1. amorphous S58Mg35Ti7 oxynitride with 37% N: ML-DFT-r2SCAN (remark: a learned potential made the glass) ΔE_form -1.87 eV/atom
2. PtSn4–AlN(10-10) interface: ML-r²SCAN with HSE06 band edges (remark: this method failed a lab check) n-type Schottky barrier 2.69 eV
3. amorphous P66Co34 oxide: ML-DFT-r2SCAN (remark: a learned potential made the glass) total dielectric constant (electronic + ionic) 6.86
4. hafnium magnesium germanium oxide glass (Mg/(Hf+Mg+Ge) = 0.41, Ge/(Hf+Mg+Ge) = 0.14): ML-r²SCAN+rVV10 (remark: a learned potential made the glass) tensile modulus 131 GPa
5. I4/mcm W5Si3(101)/F-43m CuCl(110): ML-r²SCAN+rVV10 (remark: this method failed a lab check) ideal work of separation 1.81 J m-2
6. ordered inverse spinel dizinc titanate, F dopant on an O site: ML-r²SCAN with HSE06 band edges (remark: further charges may be stable) (+/0) donor level above the valence band 3.58 eV
7. barium lanthanum gallium oxide (Ba2La2GaO6) [P-1]: ML-r²SCANh (remark: without LO-TO splitting) highest phonon wavenumber at q = 0 (without LO–TO splitting) 641 cm⁻¹
8. W(110) on GaPO4(01−12) (berlinite structure): ML-r²SCAN+rVV10 (remark: this method failed a lab check) ideal work of separation 1.83 J m-2
9. Fm-3m Au(111)/Cmcm La3TaO7(001): ML-r²SCAN+rVV10 (remark: this method failed a lab check) ideal work of separation 0.87 J m-2
10. Al2 N2 O2 Si1 [P4122]: ML-DFT-HSE06 predicted band-gap energy 5.46 eV
11. Ima2 Sr2In2O5(100)/Pnma SrHfO3(001): ML-r²SCAN+rVV10 (remark: this method failed a lab check) ideal work of separation 2.11 J m-2
12. VSe2 contact to 1L-SnO: ML-r²SCAN+rVV10 unrelaxed work of separation W_sep 0.24 J m-2